Surrogate-model predictions

When a complex of an As_Al substitution and an As atom occupying a N site in wurtzite AlN is calculated with surrogate HSE06, the binding energy for As_Al(-2) + As_N(0) → As_Al–As_N(-2) is 1.21 eV.
When Sn on In's site next to interstitial Co in bixbyite In2O3 is calculated with ML-estimated HSE06, the binding energy (positive if they attract) (Fermi level at the conduction band's bottom) is -0.43 eV.
We ran ML-HSE06 on substitutional Sn on the Al site in the first coordination shell of a single Li interstitial in theta-Al2O3 and found that its binding energy (positive if they attract) (Fermi level at the conduction band's bottom) is 0.88 eV.
When one Cu atom in an interstitial position and H at an interstitial site on neighbouring sites in CaF2 (Fm-3m) is calculated with ML-HSE06 (remark: shallow levels aren't counted), the CBM-referenced depth of ε(0/-2) is 0.86 eV.
When As_i^+3 in ZrSiO4 (I41/amd) (zircon-type) is calculated with ML-estimated HSE06, the long-range migration barrier is 1.32 eV.
When B occupying one In site with the C_P substitutional defect as its nearest neighbour in zinc-blende InP (F-43m) is calculated with ML-HSE06, the binding energy (positive if they attract) (Fermi level at the conduction band's bottom) is -0.23 eV.
When Sr migration by the vacancy mechanism in YOF (R-3m) (rhombohedral, on Y's site, paired with a vacancy of Y, charge -4) is calculated with estimated r2SCAN, the long-range migration barrier is 2.94 eV.
We ran ML-estimated HSE06 hybrid DFT on the complex formed by a vanadium atom occupying a C lattice site and a vanadium atom occupying a Si lattice site in 4H-silicon carbide (P6₃mc, hexagonal) (remark: shallow levels aren't counted) and found that its Ec − ε(+/0) is 1.76 eV.
We ran ML-predicted HSE06 on F at a Sb site next to a Li atom at an interstitial site in zinc-blende GaSb (F-43m) and found that its binding energy (attraction positive) for F_Sb(0) + Li_i(+1) → F_Sb–Li_i(+1) is 0.51 eV.
We ran ML-estimated HSE06 on the Al_Zr-Si_Zr pair in baddeleyite (ZrO2) (remark: shallow levels aren't counted) and found that its transition level above valence band (+2/+1) is 0.43 eV.
When Ta on Hf's site next to interstitial Co in monoclinic HfO2 (P21/c) is calculated with ML-HSE06 (remark: shallow levels aren't counted), the ε(0/-1) measured down from the conduction band edge is 0.69 eV.
We ran ML-predicted HSE06 on a complex of an extra, interstitial chromium atom and a K_i interstitial in diamond cubic Si and found that its charge-neutral pair binding energy is 0.31 eV.
When a complex of interstitial hydrogen and a nitrogen interstitial in rutile SnO2 (P42/mnm) is calculated with estimated HSE06, the binding energy (positive if they attract) (between neutral defects) is 2.06 eV.
We ran estimated HSE06 on substitutional B on the La site as a nearest neighbour of Si occupying one La site in hexagonal La2O3 and found that its binding energy (positive if they attract) (B_La(0) + Si_La(+1) → B_La–Si_La(+1)) is 0.55 eV.
We ran estimated HSE06 on N on the O sublattice directly beside interstitial Co in HfZrO4 (Pc) (an ordered alloy) and found that its stabilization energy of the pair in N_O(0) + Co_i(+2) → N_O–Co_i(+2) is 1.01 eV.
When an interstitial Cu atom adjacent to the S_C substitutional defect in C (Fd-3m) is calculated with ML-HSE06 (remark: shallow levels aren't counted), the ε(0/-1) referenced to the valence band edge is 4.47 eV.
When a nearest-neighbor pair of interstitial Fe and Y at a Ti site in anatase TiO2 is calculated with ML-HSE06, the binding energy (positive if they attract) (Y_Ti(-1) + Fe_i(+3) → Y_Ti–Fe_i(+2)) is 0.35 eV.
When a complex of Fe on the Ga site and a Cl atom at an interstitial site in ZB GaAs is calculated with ML-predicted HSE06, the charge-conserving binding energy for Fe_Ga(-1) + Cl_i(0) → Fe_Ga–Cl_i(-1) is 0.55 eV.
When the P_Ga substitutional defect paired with a single Be atom replacing Ga at nearest-neighbour distance in beta-Ga2O3 (C2/m) is calculated with ML-HSE06, the fixed-charge binding energy for Be_Ga(-1) + P_Ga(0) → Be_Ga–P_Ga(-1) is 0.22 eV.
We ran ML-HSE06 on the Zr_B substitutional defect in the first coordination shell of the Na interstitial in cubic BN (remark: shallow levels aren't counted) and found that its energy of the +1/0 transition below the conduction band bottom is 1.66 eV.
When a nearest-neighbor pair of a Si vacancy and substitutional Ca on the Si sublattice in β-Si3N4 is calculated with estimated HSE06, the charge-neutral pair binding energy is 3.31 eV.
When the nearest-neighbour pair of C at an interstitial site and In at a site normally held by Y in bixbyite Y2O3 is calculated with ML-predicted HSE06 (remark: shallow levels aren't counted), the thermodynamic charge transition level (+4/+2) from the valence band is 2.32 eV.
When the W_Ga-W_Ga pair in CuAu-I ordered InGaAs2 (P-4m2) (an ordered alloy) is calculated with estimated HSE06, the binding energy (positive if they attract) (W_Ga(+1) + W_Ga(+1) + e⁻ → W_Ga–W_Ga(+1)) is -0.11 eV.
We ran estimated HSE06 on S on the Ge sublattice as a nearest neighbour of a single Ag atom replacing Ge in diamond-cubic Ge (Fd-3m) and found that its binding energy of the +1 complex is 1.69 eV.